Output of a DFT surrogate:

CaF2(110) (fluorite structure) with a Cu(001) overlayer / ML-r2SCAN+rVV10 (remark: this method failed a lab check) / ideal work of separation: 0.53 J m⁻²
Ti5S8 (I222, #23) / ML-HSE06 hybrid DFT / predicted bandgap: 0.04 eV
Co78Zr14W8 amorphous alloy / ML-r2SCAN meta-GGA (remark: a learned potential made the glass; the modulus is about 15% above a fully relaxed glass's) / Young's modulus E: 148 GPa
junction between SrTiO3 and BaHfxGe1−xO3 (x = 0.25) grown on Sr0.5Pb0.5Zr0.25Sn0.75O3(001) / an ML model of a dielectric-dependent hybrid + SOC (remark: this method failed a lab check) / conduction band offset ΔE_c (positive if lower in SrTiO3): -0.27 eV
CaSn4Se8 (R-3m, #166) / ML-r2SCAN meta-GGA / B_0: 30.8 GPa
WNiB (P-62m, #189) / ML-r2SCAN meta-GGA / plasma frequency ω_p: 3.15 eV
TiAl2 contact to Ga2AsP(001) / ML-r2SCAN with HSE06 band edges (remark: this method failed a lab check) / φ_Bn: 0.83 eV
Hf3Zn (Pm-3n, #223) / ML-r2SCAN, quasi-harmonic to first order / average linear CTE at 300 K (r2SCAN): 8.0 ×10⁻⁶ K⁻¹
SrCa2LaPd (P4/mmm, #123), pair of Ca_Sr and Sr_Ca antisite defects, charge: 0 / ML-r2SCAN meta-GGA / ΔE for site exchange of a nearby atom pair: 0.16 eV
WO3(001) (monoclinic tungsten trioxide structure) with a Sn(100) overlayer / ML-r2SCAN+rVV10 with HSE06 band edges / φ_Bn: 0.21 eV
Ca2NdIn4P9 (P6_3/mmc, #194) / ML-r2SCAN meta-GGA / hole eff. mass: 0.49 m_0
SrCu2GaS4 (I-42m, #121), (100) face / an ML model of the study of adsorption in HSE06 (starting from r2SCAN's structures) / adsorption energy E_ads of CO calculated with the HSE06 hybrid functional: -0.57 eV